triclinic TbZn5 (#1) | ML-r²SCAN+rVV10 | shear modulus G 49 GPa
monoclinic Mg2Ta4AlTlS11 (#9) | ML-r²SCANh | electronic dielectric constant 7.9
amorphous Hf35Nb30Ti22Si13 oxide | ML-r²SCAN+rVV10 (remark: a learned potential made the glass) | elastic modulus 102 GPa
Sc6InAs2Se3 (C2/m) | ML-GGA-PBEsol | room-temperature resistivity 32 μΩ-cm